Approximate values from a learned model for known or invented materials (not calculations):

We ran ML-r2SCAN with HSE06 band edges on Al replacing Ti in Ti3Ge7O20 (Cmmm, #65) (remark: further charges may be stable) and found that its trap level Et − Ev (0/−) is 0.73 eV. When Sb on Sn's site in BaAg2SnSe4 (I222) is calculated with ML-HSE06 (remark: further charges may be stable), the trap level Et − Ev (0/−) is 0.34 eV. When a missing Se atom in Cu3TaSe4 (P-43m, #215) is calculated with ML-r2SCAN with HSE06 band edges (remark: further charges may be stable), the trap level Et − Ev (0/−) is 2.17 eV. We ran ML-r2SCAN+rVV10 with HSE06 band edges on N replacing O in PbO (Pbcm, #57) (remark: further charges may be stable) and found that its trap level Et − Ev (0/−) is 1.07 eV. We ran ML-r2SCAN with HSE06 band edges on a missing Ta atom in AlTaO4 (I4_1md, #109) (remark: further charges may be stable) and found that its trap level Et − Ev (0/−) is 1.28 eV. We ran ML-DD-RSH-CAM on a missing P atom in GaAlAsP (Pmm2, #25) (remark: further charges may be stable) and found that its trap level Et − Ev (0/−) is 1.19 eV. We ran ML-DD-RSH-CAM on S vacancy in KLuMg6S8 (R-3m) (remark: further charges may be stable) and found that its trap level Et − Ev (0/−) is 4.52 eV. We ran ML-HSE06 on Al on Sn's site in TiSn3O8 (Immm) (remark: further charges may be stable) and found that its trap level Et − Ev (0/−) is 0.55 eV. We ran ML-HSE06 on K on Ba's site in LiBa2ReN4 (P21/m) (remark: further charges may be stable) and found that its trap level Et − Ev (0/−) is 0.41 eV. We ran ML-r2SCAN+rVV10 with HSE06 band edges on Zr replacing P in In3AsP2 (Cc, #9) (remark: further charges may be stable) and found that its trap level Et − Ev (0/−) is 0.79 eV. We ran ML-DD-RSH-CAM on Nd replacing Hf in Lu4Hf3O12 (P-1, #2) (remark: further charges may be stable; 4f levels left out) and found that its trap level Et − Ev (0/−) is 1.95 eV. We ran ML-HSE06 on Li replacing Cd in CdZn4O5 (I-4m2, #119) (remark: further charges may be stable) and found that its trap level Et − Ev (0/−) is 0.18 eV. We ran ML-HSE06 on Sn replacing Sb in Al2BiSb (I-42d, #122) (remark: further charges may be stable) and found that its trap level Et − Ev (0/−) is 0.06 eV. We ran ML-r2SCAN+rVV10 with HSE06 band edges on N replacing Te in HgCd7Te8 (F-43m, #216) (remark: further charges may be stable) and found that its trap level Et − Ev (0/−) is 0.06 eV. We ran ML-HSE06 on Nb on Zr's site in Bi2PdZrO6 (C2) (remark: further charges may be stable) and found that its trap level Et − Ev (0/−) is 2.27 eV. We ran ML-r2SCAN+rVV10 with HSE06 band edges on Ga replacing Se in Lu3CuSiSe7 (P6_3, #173) (remark: further charges may be stable) and found that its trap level Et − Ev (0/−) is 1.51 eV.